Learned estimates of DFT results for possibly hypothetical materials.

P6/mmm NbAu2(11-20) on I4/mmm Ba3In2O6(001) by ML-r2SCAN+rVV10 with HSE06 band edges (remark: this method failed a lab check) => E_c − E_F at the interface -0.22 eV
Y2Ru4Ge3B (space group P4mm) by ML-r2SCAN meta-GGA => modulus of rigidity 74 GPa
Pnma Cr3C2(100) on P63mc AlN(11-20) by ML-r2SCAN+rVV10 with HSE06 band edges (remark: this method failed a lab check) => E_c − E_F at the interface 2.67 eV
CaTeO4 (space group P21/c), calculated at 300 K by ML-r2SCAN meta-GGA => lattice thermal conductivity κ_pure of isotopically pure material 5.7 W m-1 K-1
Ba6SrZr(BO3)6 (space group R-3), point defect Li_Sr by ML-DD-RSH-CAM (remark: further charges may be stable) => (0/−) thermodynamic transition level above the valence band edge 2.31 eV
BiNbO4(010) [Pnna]/BaSnO3(110) [Pm-3m] heterointerface, coincidence cell 3 by ML-r2SCAN+rVV10 with HSE06 band edges => valence band offset E_v(film) − E_v(substrate) 0.58 eV
Ru (space group P63/mmc), dilute Sn impurity by ML-r2SCAN meta-GGA => solution energy relative to the elemental solute 0.83 eV
HfTiWSnB5 (space group C2) by ML-r2SCAN meta-GGA => predicted band gap 0.00 eV
In0.625Al0.375As/Al0.0625Ga0.9375As on InP(001) by ML-HSE06 with spin–orbit coupling (remark: this method failed a lab check) => conduction band offset E_c(second layer) − E_c(first layer) -0.09 eV
Rb2Au2PaTe4 (space group C2/m) by ML-HSE06 hybrid DFT => predicted band gap 1.40 eV
NaCl(110) [Fm-3m]/Si(100) [Fd-3m] heterointerface, coincidence cell 2 by ML-r2SCAN+rVV10 with HSE06 band edges => valence band offset E_v(film) − E_v(substrate) -4.21 eV
LaF3 (space group Pnma), (011) surface by ML-r2SCAN meta-GGA => E_vac − E_VBM 8.68 eV
SrVZn11Ni4Au2 (space group C2/m) by ML-r2SCAN meta-GGA => bulk elastic modulus 104 GPa
LiTlGeO4 (space group Imma), (011) surface by ML-r2SCAN meta-GGA => surface energy 0.78 J m-2
HfSe3(001) [P21/m]/Si(110) [Fd-3m] heterointerface, coincidence cell 2 by ML-r2SCAN+rVV10 with HSE06 band edges => valence band offset E_v(film) − E_v(substrate) -0.01 eV
InTeSe (space group C2/m) by ML-r2SCAN meta-GGA => resistivity ρ at 300 K 91 μΩ·cm
Cu2MgSiTe3S (space group Cm), point defect F_Te, growth conditions most conducive to defect formation by ML-r2SCAN+rVV10 with HSE06 band edges (remark: further charges may be stable) => formation energy ΔE_f with the Fermi level at the center of the bandgap 2.28 eV
Ca3La2Zr3S12 (space group P-62m), (10-12) surface by ML-r2SCAN meta-GGA => surface energy 0.65 J m-2
PtCuAu (space group I4mm), (112) surface by an ML model of the study of adsorption in HSE06+D4 (starting from r2SCAN+rVV10's structures) => HSE06+D4 adsorption energy of oxygen 1.47 eV
Ba2CaB6O12 (space group R-3), (10-14) surface by ML-r2SCAN meta-GGA => surface energy 0.51 J m-2
Zr3IrAu2Al3 (space group P-62m), (10-10) surface by an ML model of the study of adsorption in HSE06+D4 (starting from r2SCAN+rVV10's structures) => HSE06+D4 adsorption energy of oxygen -2.95 eV
MgGaAlF6 (space group P312) by ML-r2SCAN meta-GGA => formation enthalpy -3.31 eV/atom
Gd3BiO6 (space group P-3m1) by ML-r2SCAN, with HSE06's ε∞ => static dielectric constant 31.5
MgInAlS4 (space group Pnma) by ML-r2SCAN+rVV10 => predicted band gap 2.59 eV
Zn4TeS3 (space group Pmm2) by ML-r2SCAN+rVV10 => bulk elastic modulus 70 GPa
MgCdH4 (space group Cmcm) by ML-r2SCAN meta-GGA => bulk elastic modulus 33.6 GPa
Hf5Nb4 (space group I4/mmm), (110) surface by ML-RPBE => DFT-RPBE adsorption energy E_ads of O -2.85 eV
Zr8N5 (space group C2/m), (112) surface by ML-r2SCAN meta-GGA => surface energy 1.92 J m-2
I-42d AgAlS2(110) on R-3m CdCl2(0001) by ML-r2SCAN+rVV10 with HSE06 band edges => valence band offset E_v(film) − E_v(substrate) 2.08 eV
Ca2FeAgGe3Se7 (space group P21/c), point defect V_Se^×, Se-rich chemical potentials by ML-r2SCAN meta-GGA => formation energy 1.94 eV
bcc Nb, dilute Y impurity by ML-r2SCAN meta-GGA => solution energy relative to the elemental solute 1.49 eV
LaZn2Al2 (space group I4/mmm), (114) surface by ML-r2SCAN meta-GGA => E_vac − E_F 3.74 eV